Approximate values: calculated results with some random noise added.

Note on the interface of Al0.5Ga0.5As on GaAs(001): E$_c$(Al$_{0.5}$Ga$_{0.5}$As) - E$_c$(GaAs) with approximate DFT (r2SCAN) is about 0.43 eV.
For a system consisting of the InAs/GaSb(001) interface, the approximate DFT (r2SCAN) E$_c$(InAs) - E$_c$(GaSb) is about -0.73 eV.
Density functional theory with approximate DFT (r2SCAN) puts the E$_c$(In$_{0.5}$Al$_{0.5}$P) - E$_c$(In$_{0.5}$Ga$_{0.5}$P) for the interface of In0.5Al0.5P on In0.5Ga0.5P(001) at about 0.27 eV.
Going by approximate hybrid DFT (HSE06), the E$_c$(Al$_{0.25}$Ga$_{0.75}$N) - E$_c$(GaN) for the Al$_{0.25}$Ga$_{0.75}$N/GaN(0001) interface should be about 0.3 eV.
We consider the interface of Si on Si0.75Ge0.25(001) (remark: the alloy is an ordered stand-in), for which the approximate hybrid DFT (HSE06) E$_c$(Si) - E$_c$(Si$_{0.75}$Ge$_{0.25}$) is -0.2 eV.
